Neural-network predictions (not calculations)

C₁₇H₁₅BF₂Se₂O₂ in P1̄
functional: ML-r2SCAN + SOC
SOC-induced spin-splitting parameter α (conduction band): 0.0000 eV Å

Ge7H7NO in P21/c
functional: ML-r2SCAN + SOC
SOC-induced spin-splitting parameter α (conduction band): 0.0000 eV Å

Rb4ZrH4S4 in I4/mmm
functional: ML-r2SCAN + SOC
SOC-induced spin-splitting parameter α (conduction band): 0.0000 eV Å

Ba₂SbO₂TeBr in P2₁/m
functional: ML-r2SCAN + SOC
SOC-induced spin-splitting parameter α (conduction band): 0.0000 eV Å

YCuHfTe4 in P-1
functional: ML-r2SCAN + SOC
SOC-induced spin-splitting parameter α (conduction band): 0.0000 eV Å

CaBiPO₅ in P2₁/c
functional: ML-r2SCAN + SOC
SOC-induced spin-splitting parameter α (conduction band): 0.0000 eV Å

TeS₂Cl₆ in P1̄
functional: ML-r2SCAN + SOC
SOC-induced spin-splitting parameter α (conduction band): 0.0000 eV Å

Rb₂Sc₂SiS₆ in C2/m
functional: ML-r2SCAN + SOC
SOC-induced spin-splitting parameter α (conduction band): 0.0000 eV Å

C₃H₁₀Cl₂B₂Re in P4̄2₁m
functional: ML-r2SCAN + SOC
SOC-induced spin-splitting parameter α (conduction band): 0.0604 eV Å

SnSe in Pnma
functional: ML-r2SCAN + SOC
SOC-induced spin-splitting parameter α (conduction band): 0.0000 eV Å

Ba₂Sr₂Np₂O₉ in P1̄
functional: ML-r2SCAN + SOC
SOC-induced spin-splitting parameter α (conduction band): 0.0000 eV Å

ScSbO₄ in Cmmm
functional: ML-r2SCAN + SOC
SOC-induced spin-splitting parameter α (conduction band): 0.0000 eV Å

GeSeO in P21/c
functional: ML-r2SCAN + SOC
SOC-induced spin-splitting parameter α (conduction band): 0.0000 eV Å

K₂ZnSi₂O₆ in C2/c
functional: ML-r2SCAN + SOC
SOC-induced spin-splitting parameter α (conduction band): 0.0000 eV Å

C4H8Cl2GeO2 in C2/c
functional: ML-r2SCAN + SOC
SOC-induced spin-splitting parameter α (conduction band): 0.0000 eV Å

CsHgAsO₄ in P1̄
functional: ML-r2SCAN + SOC
SOC-induced spin-splitting parameter α (conduction band): 0.0000 eV Å